Machine-learning estimates, not calculations

[ML-estimated r2SCAN+rVV10] Cu3Sn (001) (Pmmn) with a SrPd2 (100) (Fd-3m) overlayer: ideal work of separation = 2.21 J/m^2